Formula & Symmetry & System & Functional & Remark & Result \\
\hline
Hf(0001) on HfC(110) (rock salt structure) & - & - & ML-r2SCAN+rVV10 & this method failed a lab check & W$_{sep}$ 5.02 J/m² \\
ordered Zr$_{4.5}$Ti$_{0.5}$In & No. 123 & (001) facet & ML-DFT (r2SCAN) & - & r2SCAN E$_{ad}$(CO) -3.86 eV \\
AgBr$_6$TeTl & No. 149 & - & ML-r2SCAN and r2SCAN+rVV10 & - & ε(0) 12.9 \\
HfNbNi$_2$O$_8$ & No. 14 & - & ML-r2SCAN+U & - & average electron effective mass 2.28 m₀ \\